Surrogate-model predictions

Formula  Functional  Remark  Result
P-6m2 WC(10-10) on Cmcm AgCuS(110)  ML-predicted r²SCAN+rVV10  this method failed a lab check: work of separation  interface separation energy 1.87 J/m^2
Hf2Te(100) [C2/m]/Sc2S3(001) [Fddd] interface  ML-predicted r²SCAN+rVV10  this method failed a lab check: work of separation  interface separation energy 1.12 J/m^2
AcH2(110) [Fm-3m]/AgInS2(101) [I-42d] interface  ML-predicted r²SCAN+rVV10  this method failed a lab check: work of separation  interface separation energy 1.84 J/m^2
Im-3m Li(100) on R-3c GaBO3(10-14)  ML-predicted r²SCAN+rVV10  this method failed a lab check: work of separation  interface separation energy 1.33 J/m^2
I4/mcm Zr2Ni(211) on P-3m1 Co2AlSi2(11-20)  ML-predicted r²SCAN+rVV10  -  interface separation energy 3.7 J/m^2
Sr2TiO4(001) [I4/mmm]/As2O5(100) [P212121] interface  ML-predicted r²SCAN+rVV10  -  interface separation energy 1.52 J/m^2
TiGe2(010) [Fddd]/BaAg5(0001) [P6/mmm] interface  ML-predicted r²SCAN+rVV10  -  interface separation energy 1.77 J/m^2
P6/mmm YB2(10-10) on P63/mcm Hf5Si3(0001)  ML-predicted r²SCAN+rVV10  -  interface separation energy 5.37 J/m^2
V3Sb(110) [Pm-3n]/KI(100) [Fm-3m] interface  ML-predicted r²SCAN+rVV10  this method failed a lab check: work of separation  interface separation energy 0.68 J/m^2
TaB2(10-12) [P6/mmm]/YCu5(10-10) [P6/mmm] interface  ML-predicted r²SCAN+rVV10  -  interface separation energy 3.26 J/m^2
Ru(10-11) [P63/mmc]/VIr3(110) [Pm-3m] interface  ML-predicted r²SCAN+rVV10  -  interface separation energy 5.65 J/m^2
SrMoO4(001) (scheelite type) with an Ag(111) overlayer  ML-predicted r²SCAN+rVV10  this method failed a lab check: a work of adhesion's change between two substrates  work of interfacial separation per unit area 0.49 J/m^2
V3S(110) [I-42m]/SrSn(111) [Cmcm] interface  ML-predicted r²SCAN+rVV10  -  interface separation energy 1.34 J/m^2
TaNi2(001) [I4/mmm]/TcP3(100) [Pnma] interface  ML-predicted r²SCAN+rVV10  this method failed a lab check: work of separation  interface separation energy 3.3 J/m^2
NiGe(101) [Pnma]/BeTe(110) [F-43m] interface  ML-predicted r²SCAN+rVV10  this method failed a lab check: work of separation  interface separation energy 1.02 J/m^2
ScAl3(100) [Pm-3m]/Au(111) [Fm-3m] interface  ML-predicted r²SCAN+rVV10  -  interface separation energy 2.99 J/m^2
Fe4N(111) [Pm-3m]/Si2N2O(100) [Cmc21] interface  ML-predicted r²SCAN+rVV10  this method failed a lab check: work of separation  interface separation energy 3.09 J/m^2
P4/mmm TiAlN2(001) [rock salt (100)] on R-3m NaHoS2(0001)  ML-predicted r²SCAN+rVV10  this method failed a lab check: work of separation  interface separation energy 0.72 J/m^2
P-421c Pd4S(100) on R-3m Sb(0001)  ML-predicted r²SCAN+rVV10  -  interface separation energy 2 J/m^2
Ir3Ge7(110) [Im-3m]/YPo(100) [Fm-3m] interface  ML-predicted r²SCAN+rVV10  -  interface separation energy 1.74 J/m^2
GdSb(100) [Fm-3m]/Cu(111) [Fm-3m] interface  ML-predicted r²SCAN+rVV10  -  interface separation energy 1.88 J/m^2
TlI(010) [Cmcm]/MgB9N(0001) [R-3m] interface  ML-predicted r²SCAN+rVV10  -  interface separation energy 0.58 J/m^2
SrGa4(101) [I4/mmm]/Sc3InN(100) [Pm-3m] interface  ML-predicted r²SCAN+rVV10  -  interface separation energy 2.2 J/m^2
P-421c Pd4S(110) on P63/mmc LiO(11-20)  ML-predicted r²SCAN+rVV10  this method failed a lab check: work of separation  interface separation energy 1.76 J/m^2